# ML estimates for real and hypothetical materials (not simulated directly)

Q: What does ML-r2SCAN+rVV10 give for Cl8FeMnSr2 (Pmmm)?
A: The predicted band gap is 1.43 eV.

Task: estimate the ML-r2SCAN+rVV10 result for Te3ThTl2 (C2/m).
Answer: shear modulus 14.7 GPa

Task: estimate the ML-r2SCAN+rVV10 result for the NiSi2 (111)–1L-PtSe2 interface.
Answer: unrelaxed work of separation 0.72 J/m²

Q: What does ML-r2SCAN give for Al20Ti2Y (Fd-3m)?
A: The plasma frequency is 3.01 eV.

Task: estimate the ML-r2SCAN result for Ba2NiO9Se3 (Cm).
Answer: mean electron effective mass 7.9 m_e

Task: estimate the ML-r2SCAN+rVV10 result for amorphous C98H2 at 3.189 g/cm³ (remark: a learned potential made the glass).
Answer: formation energy 0.57 eV/atom

Q: What does ML-r2SCAN+rVV10 give for the (116) surface of GeSb2Zn (I-42d)?
A: The surface energy is 0.73 J/m2.

Task: estimate the ML-HSE06 + spin-orbit coupling result for the InAs–Hg0.4375Cd0.5625S0.375Te0.625 heterointerface (substrate: CdSe0.5Te0.5(001)) (remark: this method failed a lab check).
Answer: hole barrier from the first layer into the second 0.18 eV

Q: What does ML-r2SCAN with HSE06 band edges give for an YIr2/ZnS (001) stack (remark: this method failed a lab check)?
A: The electron barrier is 0.85 eV.

Q: What does ML-r2SCAN give for Zr0.29Co0.23Zn0.22B0.26 metallic glass (remark: a learned potential made the glass)?
A: The density is 7.06 g/cm³.

Q: What does ML-r2SCAN+rVV10 with HSE06 band edges give for the Pt3Sn (111)–1L-PtS2 interface (remark: this method failed a lab check)?
A: The electron barrier is 1.05 eV.

Q: What does ML-r2SCAN+rVV10 give for R-3c Ba3W2O9(11-23) on Fm-3m SrF2(110), fit 2 (remark: this method failed a lab check)?
A: The work of separation is 0.72 J/m².

Task: estimate the ML-r2SCAN result for the (1-10) surface of B9Rb4S9 (P-1) (from the bulk band edges).
Answer: ionization energy 5.04 eV

Task: estimate the ML-r2SCAN result for the (21-30) surface of Ta2Ti4AlV2C6N3 (P63/mmc).
Answer: work function 3.88 eV

Q: What does ML-r2SCAN give for H6RbRh3 (P4_1)?
A: The bulk modulus is 67 GPa.

Task: estimate the ML-r2SCAN result for the (111) surface of C5Hf4Ta2 (C2/m).
Answer: surface energy 2.32 J/m2

Task: estimate the ML-r2SCAN+rVV10 result for the (001) surface of Cl4HgNa2 (Pnma).
Answer: ionization energy 7.40 eV

Q: What does ML-r2SCAN give for a-Al0.67Ba0.22La0.11O1.39 (remark: a learned potential made the glass)?
A: The static dielectric constant is 11.5.

Q: What does ML-r2SCAN give for Cu6Cd3As4S12 (R3) (temperature: 300)?
A: The mean lattice thermal conductivity with one isotope of each element at 300 K by the Boltzmann equation in r2SCAN is 2.01 W/(m K).

Task: estimate the ML-r2SCAN result for Ac2Hf5N3 (R-3m).
Answer: plasma frequency 2.88 eV

Q: What does ML-r2SCAN give for the (211) surface of Cs3P8Ta (I4/mcm)?
A: The ionization energy is 3.72 eV.

Task: estimate the ML model of a learned potential result for amorphous Mg47S45Sr8 oxide.
Answer: density 3.14 g/cm³

Task: estimate the ML-r2SCAN result for AsBa2Cl18H3Sn2 (P6_3/mmc).
Answer: formation energy -1.35 eV/atom

Q: What does ML-r2SCAN give for amorphous Cu75W25 (remark: a learned potential made the glass)?
A: The density is 12.01 g/cm³.